{"formula": "tetragonal Sn3Ti9O16", "sg": "P42/mbc, tetragonal", "xc": "ML-DFT-HSE06", "optical permittivity ε_opt": 6.56}
{"formula": "monoclinic BiVO4(110) covered by cubic InP(111)B", "xc": "ML-r2SCAN+rVV10", "remark": "this method failed a lab check", "ideal work of separation (W_sep) [J m⁻²]": 0.75}
{"formula": "triclinic Rh2Sn18In4Ti3Zr15", "sg": "P1, triclinic", "xc": "ML-DFT-r2SCAN", "predicted E_gap [eV]": 0.00}
{"formula": "orthorhombic TaAg4SbMo2O12 (111) surface", "sg": "Cmce, orthorhombic", "xc": "ML-r2SCAN+rVV10", "specific surface energy [J m⁻²]": 0.65}